Approximate values from a learned model (not simulated directly):

We ran ML-r2SCAN on Sn in Rh at 500 K and found that its ΔG_seg (bulk → GB) is -0.55 eV. When trigonal HfS₂ (0001) on cubic InP (110) is calculated with ML-r2SCAN+rVV10 with HSE06 band edges, the band offset VBM(film) − VBM(substrate) is -1.13 eV.